Surrogate-model predictions

Task: estimate the ML-predicted HSE06 result for the Cr_i-Cu_i pair in monoclinic HfO2.
Answer: reaction energy gain for Cr_i(+2) + Cu_i(+1) → Cr_i–Cu_i(+3) 0.03 eV